Machine-learning estimates, not calculations

Cu3Sn (100) deposited on Pd3Sn (111) was studied in estimated r2SCAN+rVV10, where its interfacial work of separation equals 2.89 J/m².